Machine-learning estimates, not calculations

formula  functional  remark  result
P-3m1 Co2AlSi2(11-20) on I-42d AgGaTe2(101)  ML-predicted r2SCAN+rVV10  this method failed a lab check: work of separation  work per unit area to separate the interface into two free surfaces 1.3 J/m²
face-centered cubic lead(110) on an orthorhombic magnesium silicon nitride (010) substrate  ML-predicted r2SCAN+rVV10  this method failed a lab check: work of separation  work per unit area to separate the interface into two free surfaces 0.8 J/m²
NiAs-type rhodium monotelluride (10-10) on a hexagonal Zr5Si3(10-10) substrate  ML-predicted r2SCAN+rVV10  -  work per unit area to separate the interface into two free surfaces 2.7 J/m²
Mo-terminated strontium molybdate(IV) (001) covered by potassium(110)  ML-predicted r2SCAN+rVV10  this method has passed no lab check, and failed one on pairs that react  reversible work per unit area to separate the interface into two free surfaces 0.8 J/m²
M'-type gadolinium tantalate (001) on a cubic titanium nickel tin (100) substrate  ML-predicted r2SCAN+rVV10  -  work per unit area to separate the interface into two free surfaces 1.3 J/m²
hexagonal strontium(10-10) on a tin selenide (100) [Pnma] substrate  ML-predicted r2SCAN+rVV10  this method failed a lab check: work of separation  work per unit area to separate the interface into two free surfaces 1 J/m²
Pm-3n Mo3Si(100) on Fm-3m LaP(100)  ML-predicted r2SCAN+rVV10  this method failed a lab check: work of separation  work per unit area to separate the interface into two free surfaces 2.1 J/m²
rhombohedral RbLaS2(10-14) on a tetragonal CdZnTe2(100) [zincblende (110)] substrate  ML-predicted r2SCAN+rVV10  -  work per unit area to separate the interface into two free surfaces 0.5 J/m²
tetragonal Ba2ZnN2(110) on a hexagonal SrIn2P2(0001) substrate  ML-predicted r2SCAN+rVV10  -  work per unit area to separate the interface into two free surfaces 1.4 J/m²
rock-salt nickel oxide (100) on an orthorhombic bismuth indate (110) substrate  ML-predicted r2SCAN+rVV10  -  work per unit area to separate the interface into two free surfaces 0.8 J/m²
Fm-3m SrS(100) on I4/mmm Sr4P2O(001)  ML-predicted r2SCAN+rVV10  -  work per unit area to separate the interface into two free surfaces 0.5 J/m²
Al-terminated vanadium aluminum carbide (0001) covered by lithium(110)  ML-predicted r2SCAN+rVV10  this method has passed no lab check, and failed one on pairs that react  reversible work per unit area to separate the interface into two free surfaces 1.8 J/m²
orthorhombic calcium stannate (100) on a cubic zirconium oxysulfide (110) substrate  ML-predicted r2SCAN+rVV10  -  work per unit area to separate the interface into two free surfaces 1.9 J/m²
A15 trichromium silicide (110) on a cubic zinc sulfide (110) substrate  ML-predicted r2SCAN+rVV10  this method failed a lab check: work of separation  work per unit area to separate the interface into two free surfaces 2.6 J/m²
R-3 CaSnO3(10-14) on Ia-3 La2O3(110)  ML-predicted r2SCAN+rVV10  -  work per unit area to separate the interface into two free surfaces 1.5 J/m²
Pm-3m LaPd3(100) on Cmcm TaB(001)  ML-predicted r2SCAN+rVV10  -  work per unit area to separate the interface into two free surfaces 4.2 J/m²
zircon-type yttrium orthovanadate (100) on a monoclinic vanadium pentoxide (001) substrate  ML-predicted r2SCAN+rVV10  -  work per unit area to separate the interface into two free surfaces 0.5 J/m²
I-4 Ni3P(110) on R-3m SnSb2Te4(0001)  ML-predicted r2SCAN+rVV10  this method failed a lab check: work of separation  work per unit area to separate the interface into two free surfaces 1 J/m²
Zr(0001) on Ni2Si(101) (Co2Si structure)  ML-predicted r2SCAN+rVV10  this method has passed no lab check, and failed one on pairs that react  reversible work per unit area to separate the interface into two free surfaces 4.4 J/m²
P-AuBr(001) on a cubic SiC2N4(100) substrate  ML-predicted r2SCAN+rVV10  -  work per unit area to separate the interface into two free surfaces 0.3 J/m²
trigonal lanthanum oxysulfide (0001) on an orthorhombic lead(II) oxide (100) substrate  ML-predicted r2SCAN+rVV10  -  work per unit area to separate the interface into two free surfaces 0.4 J/m²
NaCl-type indium monotelluride (110) on a rhombohedral NaScO2(10-14) substrate  ML-predicted r2SCAN+rVV10  this method failed a lab check: work of separation  work per unit area to separate the interface into two free surfaces 0.4 J/m²
hexagonal ruthenium(0001) on a cubic trimolybdenum silicide (110) substrate  ML-predicted r2SCAN+rVV10  -  work per unit area to separate the interface into two free surfaces 5.1 J/m²
hexagonal magnesium(10-11) on a titanium dioxide (101) [I4_1/amd] substrate  ML-predicted r2SCAN+rVV10  this method failed a lab check: work of separation  work per unit area to separate the interface into two free surfaces 1.5 J/m²